formula, symmetry, case, functional, remark, result
U2Mn, Cmmm, -, ML-r2SCAN meta-GGA, -, shear elastic modulus 64 GPa
amorphous Ge24Sb22Si10Se44, -, -, ML-r2SCAN+D3, a learned potential made the glass, estimated E_g (without band tails) 1.33 eV
S4H11ClSi, Pna21, -, ML-r2SCAN+rVV10, -, bulk modulus K 9.0 GPa
amorphous (La2O3)0.471(GeO2)0.294(CaO)0.235, -, -, ML-r2SCAN+rVV10, a learned potential made the glass, tensile modulus 76 GPa
Y9Sc2CS10, P-31m, -, ML-r2SCAN meta-GGA, -, shear elastic modulus 60 GPa
RbNaCa2Cl6, R3, -, ML-r2SCAN+rVV10, -, average electron effective mass 0.45 m0
amorphous C32Se30H38 (2.136 g/cc), -, -, ML-r2SCAN+rVV10, a learned potential made the glass, tensile modulus 62 GPa
At3Pb4BrF4, P4/nmm, temperature: 300 K, ML-r2SCAN meta-GGA, -, lattice thermal conductivity without isotope scattering 0.78 W/(m K)
largely disordered TaZn/a-Al2O3, -, -, ML-r2SCAN meta-GGA, a learned potential made the glass, work of adhesion W_ad for rigid separation 2.65 J m-2
Mg2ZnSe2S, Cmc21, "magnesium vacancy, in the growth regime where the defect forms most readily", ML-r2SCAN+rVV10 with HSE06 band edges, further charges may be stable, formation energy with the Fermi level at midgap 1.59 eV
amorphous (SiO2)0.701(Ta2O5)0.299, -, -, ML-HSE06 hybrid DFT, a learned potential made the glass, estimated gap with tail states 5.12 eV
Ac3AsS3, R3c, "As–S antisite pair, charge: 0", ML-r2SCAN meta-GGA, -, total energy change on exchanging the positions of two nearby atoms 0.63 eV
Pnma BaSi2O5(100) on Cmcm Gd3NbO7(111), -, -, ML-r2SCAN+rVV10 with HSE06 band edges, 4f levels left out, valence band offset E_v(BaSi2O5) − E_v(Gd3NbO7) -1.62 eV
Au4Ge2SeS5, Cm, -, ML-r2SCAN meta-GGA, -, bulk modulus K 21.4 GPa
bismuth disulfide, P21, -, ML-HSE06 hybrid DFT, -, high-frequency dielectric constant 11.1
Ca4Ta2O9, P-3c1, (0001) surface, ML-r2SCAN meta-GGA, -, ionization potential 3.70 eV